Machine-learning estimates, not calculations

compound; method; remark; result
film of hexagonal TaSi2(10-10) on cubic Li3Sb(110); ML-r2SCAN+rVV10; this method failed a lab check: work of separation; interface separation energy 1.83 J/m^2
film of MAX-phase Zr2InN(0001) on trigonal Co2AlSi2(0001); ML-r2SCAN+rVV10; -; interface separation energy 4.21 J/m^2
film of perovskite NdRhO3(001) on trigonal Si3N4(10-10); ML-r2SCAN+rVV10; -; interface separation energy 3.97 J/m^2
film of olivine-type Ca2GeO4(100) on cubic CaO(100); ML-r2SCAN+rVV10; -; interface separation energy 1.03 J/m^2
ZrSiO4(100)/Ba(110) interface; ML-r2SCAN+rVV10; this method failed a lab check: a work of adhesion's change between two substrates; work of interfacial separation per unit area 0.99 J/m^2
ε-TaN-structured TaN(10−11)/Li(110) interface; ML-r2SCAN+rVV10; this method has passed no lab check, and failed one on pairs that react; work of interfacial separation per unit area 2.32 J/m^2
film of tetragonal SnO(001) on tetragonal HfO2(001); ML-r2SCAN+rVV10; -; interface separation energy 0.29 J/m^2
film of hexagonal TaB2(10-11) on γ-AgI(110); ML-r2SCAN+rVV10; this method failed a lab check: work of separation; interface separation energy 0.76 J/m^2
film of hexagonal Re(10-11) on cubic LaTe(100); ML-r2SCAN+rVV10; -; interface separation energy 2.11 J/m^2
film of tetragonal Ti5Se4(100) on cubic BaF2(110); ML-r2SCAN+rVV10; this method failed a lab check: work of separation; interface separation energy 0.35 J/m^2
film of TaN(11-20) [P-62m] on rock-salt TbAs(100); ML-r2SCAN+rVV10; -; interface separation energy 1.35 J/m^2
film of hexagonal Mo2GaC(0001) on cubic SnTe(100); ML-r2SCAN+rVV10; this method failed a lab check: work of separation; interface separation energy 2.95 J/m^2
film of proustite Ag3AsS3(11-20) on delafossite CuCrO2(1-102); ML-r2SCAN+rVV10; -; interface separation energy 1 J/m^2
Pnma LaAsTe(001) on Fm-3m Li2S(110); ML-r2SCAN+rVV10; -; interface separation energy 0.58 J/m^2
film of bcc Li(110) on cubic Ge(110); ML-r2SCAN+rVV10; this method failed a lab check: work of separation; interface separation energy 2.18 J/m^2
film of cubic Ar(100) on zinc-blende ZnTe(110); ML-r2SCAN+rVV10; -; interface separation energy 0.13 J/m^2
film of L10 NbIr(100) on orthorhombic Ag2SeO4(001); ML-r2SCAN+rVV10; this method failed a lab check: work of separation; interface separation energy 4.25 J/m^2
P63/mmc Ta4AlC3(0001) on F-43m GaN(100); ML-r2SCAN+rVV10; this method failed a lab check: work of separation; interface separation energy 5.29 J/m^2
film of cubic Na2S(110) on orthorhombic antiperovskite Ca3AsN(100); ML-r2SCAN+rVV10; -; interface separation energy 0.65 J/m^2
film of cubic LiCl(100) on cubic RbBr(100); ML-r2SCAN+rVV10; -; interface separation energy 0.26 J/m^2
P21/c NdPO4(001) on Fm-3m Rb2PtCl6(110); ML-r2SCAN+rVV10; -; interface separation energy 0.25 J/m^2
P4/mmm Sr2Nb5O9(001) on Fm-3m GeTe(110); ML-r2SCAN+rVV10; this method failed a lab check: work of separation; interface separation energy 1.07 J/m^2
Os(0001) on Nb-ended NbB2(0001) (aluminium diboride structure); ML-r2SCAN+rVV10; this method has passed no lab check, and failed one on pairs that react; work of interfacial separation per unit area 6.17 J/m^2
film of rhombohedral PdCoO2(0001) on CsCl-type TlCl(100); ML-r2SCAN+rVV10; this method failed a lab check: work of separation; interface separation energy 1.15 J/m^2